ML-HSE06 predicts that the (001) Sr2FeSbO6 surface (P-1) (from the bulk band edges) has an IP of 5.07 eV.
ML-r2SCAN gives the (11-1) H19C7N7O7 surface (P-1) (from the bulk band edges) an IP of 6.31 eV.